Compound  Theory  Remark  Valence offset (film less substrate) [eV]
Dy2O3(110) (Ia-3)/CaSnF6(01-12) (R-3) heterojunction  ML-r2SCAN+rVV10 with HSE06 band edges  4f levels left out  4.02
TiPtGe(100) (F-43m)/PbSnO3(100) (Pm-3m) heterojunction  ML-r2SCAN+rVV10 with HSE06 band edges  -  2.07
Ta2O5(111) (C2/c)/SrTe(100) (Fm-3m) heterojunction  ML-r2SCAN+rVV10 with HSE06 band edges  -  -3.28
CuNbO3(110) (C2/m)/As2Te3(001) (C2/m) heterojunction  ML-r2SCAN+rVV10 with HSE06 band edges  -  -1.41
Nd2O2Te(103) (I4/mmm)/Bi2OS2(001) (P4/nmm) heterojunction  ML-r2SCAN+rVV10 with HSE06 band edges  4f levels left out  0.71
Na2S(111) (Fm-3m)/Sb2TeSe2(0001) (R3m) heterojunction  ML-r2SCAN+rVV10 with HSE06 band edges  -  -0.19
Fm-3m Na2S(110) on P21/c Ba3P14(10-1)  ML-r2SCAN+rVV10 with HSE06 band edges  -  -0.61
C2/m Ga2O3(100) on Fm-3m CaO(100)  ML-r2SCAN+rVV10 with HSE06 band edges  -  -1.28